# Approximate values from a learned model for real and hypothetical materials (not first-principles results)

With ML-hybrid DFT (HSE06), we obtain for NiMoOF4 (Pbcm) a birefringence of 0.314.
Calculations on B2Ru2O7 (Cmcm) with ML-hybrid DFT (HSE06) yield a birefringence of 0.329.
With ML-hybrid DFT (HSE06), we obtain for BaMoSF4 (Pbcm) a birefringence of 0.567.
Calculations on CaLa2WO6 (P2_1/c) with ML-hybrid DFT (HSE06) yield a birefringence of 0.056.